Estimated by a model fitted to DFT

| formula | functional | remark | work of separation per unit area [J/m^2] |
|---|---|---|---|
| trigonal ZrS₂(0001)/monoclinic Ba₂Bi₂O₅(100) | surrogate r2SCAN+rVV10 | - | 0.48 |
| cubic SrTl(111)/rhombohedral Ba₃P₂O₈(0001) | surrogate r2SCAN+rVV10 | this method failed a lab check: work of separation | 1.01 |
| cubic Pb(110)/hexagonal Ru(101̄1) | surrogate r2SCAN+rVV10 | - | 2.63 |
| tetragonal IrO₂(101)/cubic LiZn(100) | surrogate r2SCAN+rVV10 | - | 3.26 |